The following values are all machine-learning estimates of the named functional's results, rather than calculations or measurements. Some random noise has been added.

With the ML-DFT-r2SCAN functional, the interfacial work of separation (both surfaces relaxed, impurity retained by the one that binds it more strongly) for an interface holding carbon at an areal density of 13.5 nm^-2 between Pt(111) and fluorite-structured CaF2(111) (remark: not checked against measurements) works out to 0.1 J/m2.
The ML-DFT-r2SCAN number for the solute segregation energy (energy with the dopant at its preferred interface site less that with it in the semiconductor) of a single tantalum interstitial at the a-Sn0.6Zn0.4O1.6/Si(001) interface (remark: an idealized interface; a learned potential made the glass) is -0.78 eV.
With exchange and correlation described by ML-DFT-r2SCAN, the segregation energy (energy change on moving the dopant from inside the semiconductor to its most stable interface site) for an interstitial sulfur atom sitting between the VSi2 (CrSi2 type) film and the Ge(001) surface (remark: an idealized interface) is -3.07 eV.
The value we adopt for the ML-r2SCAN+rVV10 separation energy per unit area (after relaxation, impurity kept on the side that minimizes the energy) of an interface holding 7.9e14 sulfur atoms per square centimetre between Sn(100) and zircon-structured ZrSiO4(101) (remark: this method failed a lab check: a work of adhesion's change between two substrates) is 1.0 J/m2.
Entry for Ag(111) deposited over hydrogen at a dose of 4.0e14 cm^-2 on rock salt-structured TiN(110) (remark: not checked against measurements): ML-DFT-r2SCAN relaxed film-substrate work of separation = about 1.4 J/m2.
System: the Pd(001)/ZrO2(101) (tetragonal zirconia type) boundary decorated with sulfur at 6.6 atoms per nm² (remark: not checked against measurements); functional: ML-DFT-r2SCAN; interfacial work of separation: 0.2 J/m2.
Modelling Nb(110) in contact with rock salt-structured TiN(110) across an interface containing fluorine at a dose of 6.8e14 cm^-2 (remark: not checked against measurements) with ML-DFT-r2SCAN, one finds that the work of adhesion (energy per area to part the interface into relaxed surfaces, leaving the impurity where the energy is lower) is 1.61 J/m2.
We consider the Y-Cd pair (Y_Ge–Cd_Ge) in α-germanium, for which the ML-DFT-HSE06 binding energy of the complex (energy released on pairing) for neutral defects is about 1.5 eV.
We consider the (Nb_Si–Cuᵢ) defect complex in diamond cubic elemental silicon (Fd-3m, #227), for which the ML-DFT-HSE06 binding energy (positive if they attract) (between neutral defects) is 1.1 eV.
The predicted interfacial dopant segregation energy for the WGe2/Si(110) interface with aluminum at an interstitial site (remark: an idealized interface), using ML-DFT-r2SCAN, is -2.40 eV.
Result for a lithium–iron defect pair (Li_Ge–Fe_i) in germanium (Ge), ML-DFT-HSE06 level, binding energy (positive if they attract) (between neutral defects): about 2.1 eV.
Density functional theory with ML-DFT-HSE06 puts the binding energy for neutral pair from neutral constituents (> 0 is attractive) for the H–S complex (Hᵢ–S_O) in zinc monoxide at 0.30 eV.
With ML-DFT-HSE06, the complex binding energy (positive means attraction) for neutral pair from neutral constituents for a Ba–Se defect pair (Ba_{Al}–Se_{N}) in aluminium nitride is 3.58 eV.
Going by ML-DFT-r2SCAN, the segregation energy (energy change on moving the dopant from inside the semiconductor to its most stable interface site) for the bismuth-on-Si substitution where CuTe meets Si(001) (remark: an idealized interface) should be -1.32 eV.
Evaluating the pairing energy (> 0 is attractive) for neutral pair from neutral constituents for the Mn_i–C_Si complex in silicon with ML-DFT-HSE06 gives 0.6 eV.
Turning to an interface between PdCu3 and Si(110) containing an interstitial zirconium atom (remark: an idealized interface), the ML-DFT-r2SCAN dopant segregation energy (best interface site relative to the semiconductor interior, negative if the interface is preferred) amounts to about -3.2 eV.
Turning to the Ge–Ru complex (Ge_Si–Ru_i) in Si, the ML-DFT-HSE06 binding energy (neutral pair from neutral constituents, positive means attraction) amounts to 0.28 eV.
ML-DFT-HSE06 association energy for neutral defects (positive = bound) for Y on Ge's site next to interstitial Ru in diamond-cubic Ge (Fd-3m): 2.2 eV.
